Surrogate-model predictions

Task: estimate the ML-estimated HSE06 result for carbon on the arsenic site next to substitutional strontium on the gallium sublattice in CuAu-type InGaAs2 (an ordered alloy).
Answer: binding energy for C_As(-1) + Sr_Ga(-1) → C_As–Sr_Ga(-2) 0.06 eV

Task: estimate the ML-predicted HSE06 result for substitutional C on the O site in the first coordination shell of a single Cu interstitial in α-Al2O3.
Answer: complex binding energy, C_O(+4) + Cu_i(+2) → C_O–Cu_i(+6) -2.28 eV